Estimated by a model fitted to DFT

Crystal	Space group	Case	Functional	Remark	ε(+4/+2) − E$_v$ [eV]
monoclinic HfO$_2$	P2$_1$/c	Se-on-O substitution next to a Sr-on-Hf substitution	ML-DFT-HSE06	shallow levels aren't counted	1.28